Please note that all values here are machine-learned estimates of the indicated method's results, not actual calculations or measurements. Some random noise has been added.

For a single Au interstitial paired with an extra Ta atom between lattice sites at nearest-neighbour distance in bulk hexagonal BN (remark: all defects neutral), we find the ML-HSE06 pairwise binding energy to be about 2.5 eV.
For the Co(0001)/Ti-ended PbTiO3(100) (tetragonal perovskite structure) interface with Zr impurities at 4.6e14 cm⁻² (remark: not checked against measurements), the ML-r2SCAN relaxed film-substrate work of separation is about 3.1 J/m2.
System: a complex of an extra O atom between lattice sites and the Co interstitial at nearest-neighbour separation in SiGe; functional: ML-HSE06; association energy (energy released on pairing, with all species neutral): 0.3 eV.
Within ML-r2SCAN, the segregation energy per dopant atom for Si substituting for Ge at the plane of contact between Sc3Si5 (AlB2 type with ordered vacancies) and Ge(001) (remark: an idealized interface) comes to 0.0 eV.
For Ca at a site normally held by Si as a nearest neighbour of Co on the Si sublattice in SiGe, ordered as zinc blende (the real alloy is random), the neutral-pair binding energy (positive when the pair is more stable than its separate neutral parts) expected from ML-HSE06 is 1.0 eV.
The value we adopt for the ML-HSE06 binding energy of one Na atom in an interstitial position adjacent to the Br_Ge substitutional defect in SiGe, ordered as zinc blende (the real alloy is random) (remark: all defects neutral) is 1.6 eV.
[ML-HSE06] The neutral-state binding energy for a pair of adjacent defects in SiGe (F-43m) comprising the In-on-Ge substitution and the Cr-on-Si substitution is about -0.1 eV.
